Estimated by a model fitted to DFT

3C-SiC (F-43m), Ta interstitial migration, 3+ charge state by ML-predicted DFT-HSE06 -> migration barrier 2.11 eV
wurtzite GaN, Li atom occupying a Ga lattice site complexed with a Re atom occupying a Ga lattice site (LiGa–ReGa) by ML-DFT-HSE06 (remark: shallow levels aren't counted) -> trap level E_t − E_v (0/+) 1.3 eV